Machine-learning estimates, not calculations

## monoclinic ZrO2 (space group P21/c), Ba on Zr's site next to Nb on Zr's site
estimated hybrid DFT (HSE06) results
pair binding energy (neutral defects, > 0 is attractive): 2.58 eV

## 4H-SiC (space group P63mc), B on Si's site next to Be on C's site
estimated hybrid DFT (HSE06) results
pair binding energy (B$_\text{Si}$′ + Be$_\text{C}$′ → (B$_\text{Si}$–Be$_\text{C}$)′′, > 0 is attractive): 0.23 eV